Estimated by a model fitted to DFT

- TiO2 [I41/amd], Ni migration by the vacancy mechanism, anatase, on Ti's site, paired with a vacancy of Ti, charge +2: ML-predicted r2SCAN meta-GGA migration barrier 2.51 eV
- w-aluminum nitride, complex formed by the Mn interstitial and Cd substituting for Al (Mn_i–Cd_Al): ML-HSE06 hybrid DFT binding energy ((Cd_Al–Mn_i) (q = +1) formed from Cd_Al (q = -1) + Mn_i (q = +2), energy cost of separating the pair) 1.57 eV
- 4H-SiC [P63mc], B on Si's site next to In on Si's site: ML-predicted HSE06 hybrid DFT binding energy (neutral pair from neutral constituents, energy cost of separating the pair) 0.79 eV
- HfO2 [Pca21], Pd migration by the interstitial mechanism, polar orthorhombic, charge +1: surrogate r2SCAN meta-GGA migration barrier 1.88 eV
- rhombohedral lanthanum aluminate, complex formed by the Fe interstitial and Nb substituting for Al (Fe_i–Nb_Al): surrogate HSE06 hybrid DFT (remark: shallow levels aren't counted) charge-state transition level (5+/4+) referenced to the VBM 0.98 eV
- zinc blende boron arsenide [No. 216], Hf_i migration, neutral: surrogate r2SCAN meta-GGA migration barrier 2.64 eV
- hexagonal gallium nitride, complex formed by the Li interstitial and Hf substituting for Ga (Li_i–Hf_Ga): surrogate HSE06 hybrid DFT binding energy ((Hf_Ga–Li_i) (q = +2) formed from Hf_Ga (q = +1) + Li_i (q = +1), energy cost of separating the pair) -0.39 eV
- rock salt magnesium oxide, complex formed by the Be interstitial and Hf substituting for Mg (Be_i–Hf_Mg): surrogate HSE06 hybrid DFT binding energy ((Hf_Mg–Be_i) (q = +4) formed from Hf_Mg (q = +2) + Be_i (q = +2), energy cost of separating the pair) -1.67 eV
- cubic indium oxide, complex formed by the Ni interstitial and the H interstitial (Ni_i–H_i): ML-HSE06 hybrid DFT (remark: shallow levels aren't counted) charge-state transition level (3+/2+) referenced to the VBM 1.73 eV
- tetragonal zirconia [No. 137], In_i migration, +3 charge state: ML-estimated HSE06 hybrid DFT migration barrier 2.1 eV
- α-quartz silica, complex formed by Sr substituting for Si and Nb substituting for Si (Sr_Si–Nb_Si): ML-predicted HSE06 hybrid DFT binding energy ((Nb_Si–Sr_Si) (q = +1) formed from Nb_Si (q = +1) + Sr_Si (q = 0), energy cost of separating the pair) 1.39 eV
- sphalerite zinc telluride, complex formed by W substituting for Zn and F substituting for Te (W_Zn–F_Te): surrogate HSE06 hybrid DFT binding energy (EF = Ev + Eg/2, energy cost of separating the pair) 0.58 eV
- alpha-Al2O3 [R-3c], F on O's site next to Na on Al's site: ML-predicted HSE06 hybrid DFT (remark: shallow levels aren't counted) charge-state transition level (0/−) referenced to the VBM 1.16 eV
- silicon-I, complex formed by the Co interstitial and a substitutional As impurity (Co_i–As_Si): ML-predicted HSE06 hybrid DFT binding energy ((As_Si–Co_i) (q = 0) formed from As_Si (q = +1) + Co_i (q = 0) + e⁻, energy cost of separating the pair) 0.22 eV
- zinc-blende GaP [F-43m], Mg on Ga's site next to interstitial Co: ML-estimated HSE06 hybrid DFT (remark: shallow levels aren't counted) charge-state transition level (0/−) referenced to the VBM 2.23 eV
- 2H-molybdenum disulfide [No. 194], complex formed by a Mo vacancy and N substituting for S (V_Mo–N_S): ML-estimated HSE06 hybrid DFT binding energy ((N_S–V_Mo) (q = 0) formed from N_S (q = 0) + V_Mo (q = 0), energy cost of separating the pair) 0.45 eV